Estimated by a model fitted to DFT

Task: estimate the ML-r2SCAN+rVV10 result for hexagonal MoC (11-20)/tetragonal TeO2 (101) (remark: this method failed a lab check: work of separation).
Answer: ideal work of separation 2.04 J m⁻²

Task: estimate the ML-r2SCAN+rVV10 result for fcc Co (111)/rhombohedral Ba3As2O8 (0001) (remark: this method failed a lab check: work of separation).
Answer: ideal work of separation 0.41 J m⁻²

Task: estimate the ML-r2SCAN+rVV10 result for hexagonal MnAs (10-10)/α-Th (111).
Answer: ideal work of separation 2.53 J m⁻²

Task: estimate the ML-r2SCAN+rVV10 result for cubic BAs (110)/rhombohedral RhF3 (10-14).
Answer: ideal work of separation 2.45 J m⁻²

Q: What does ML-r2SCAN+rVV10 give for Cmce Ga(001) on Fdd2 TiP2S6(100) (remark: this method failed a lab check: work of separation)?
A: The ideal work of separation is 0.4 J m⁻².

Task: estimate the ML-r2SCAN+rVV10 result for the Pt (001)/B2O3 (01−11) (trigonal boria structure) interface (remark: this method failed a lab check: a work of adhesion's change between two substrates).
Answer: ideal work of separation 0.36 J m⁻²

Task: estimate the ML-r2SCAN+rVV10 result for B2 HoMg (100)/CsCl-type SmRh (110).
Answer: ideal work of separation 2.66 J m⁻²

Q: What does ML-r2SCAN+rVV10 give for cubic LuS (100)/cubic Cs2TeCl6 (111) (remark: this method failed a lab check: work of separation)?
A: The ideal work of separation is 1.26 J m⁻².

Task: estimate the ML-r2SCAN+rVV10 result for Fm-3m NbN(100) on Cmcm SnSe(010) (remark: this method failed a lab check: work of separation).
Answer: ideal work of separation 1.22 J m⁻²

Q: What does ML-r2SCAN+rVV10 give for Pt(001) on LaInO3(001) (orthorhombic perovskite structure) (remark: this method failed a lab check: a work of adhesion's change between two substrates)?
A: The ideal work of separation is 1.83 J m⁻².

Q: What does ML-r2SCAN+rVV10 give for trigonal ZrTe2 (0001)/cubic AcH2 (111)?
A: The ideal work of separation is 1.51 J m⁻².

Task: estimate the ML-r2SCAN+rVV10 result for α-Ti3SiC2 (0001)/orthorhombic Cu3Sn (100).
Answer: ideal work of separation 3.59 J m⁻²

Q: What does ML-r2SCAN+rVV10 give for Pmmn TaNi3(010) on Cmc21 Mg2PN3(100) (remark: this method failed a lab check: work of separation)?
A: The ideal work of separation is 2.31 J m⁻².

Q: What does ML-r2SCAN+rVV10 give for the Rh (111)/La-ended La2SiO5 (010) (X1 oxyorthosilicate structure) interface (remark: this method failed a lab check: a work of adhesion's change between two substrates)?
A: The ideal work of separation is 1.2 J m⁻².

Task: estimate the ML-r2SCAN+rVV10 result for TiAl(101) on MgO(110) (rock salt structure) (remark: this method failed a lab check: a work of adhesion's change between two substrates).
Answer: ideal work of separation 1.92 J m⁻²

Task: estimate the ML-r2SCAN+rVV10 result for the Cu (001)/ReB2 (11−20) (rhenium diboride structure) interface (remark: this method has passed no lab check, and failed one on pairs that react).
Answer: ideal work of separation 3.95 J m⁻²

Q: What does ML-r2SCAN+rVV10 give for P42/mnm TiO2(100) on Fddd RuAl2(111)?
A: The ideal work of separation is 1.62 J m⁻².

Q: What does ML-r2SCAN+rVV10 give for orthorhombic CuTe (001)/bcc Nb (111)?
A: The ideal work of separation is 2.48 J m⁻².

Task: estimate the ML-r2SCAN+rVV10 result for tetragonal TiH2 (112)/cubic TiIr3 (110).
Answer: ideal work of separation 3.96 J m⁻²

Task: estimate the ML-r2SCAN+rVV10 result for bcc K (110)/cubic ZrB12 (111).
Answer: ideal work of separation 1.73 J m⁻²

Task: estimate the ML-r2SCAN+rVV10 result for tetragonal CuGaSe2 (110)/monoclinic Ga2Se3 (010).
Answer: ideal work of separation 1.14 J m⁻²

Q: What does ML-r2SCAN+rVV10 give for cubic GaAs (100)/cubic BAs (110)?
A: The ideal work of separation is 1.52 J m⁻².

Q: What does ML-r2SCAN+rVV10 give for L21 Co2MnAl (100)/cubic Ca3SnO (110) (remark: this method failed a lab check: work of separation)?
A: The ideal work of separation is 1.52 J m⁻².

Task: estimate the ML-r2SCAN+rVV10 result for cubic TiC (100)/cubic ThN (100).
Answer: ideal work of separation 2.04 J m⁻²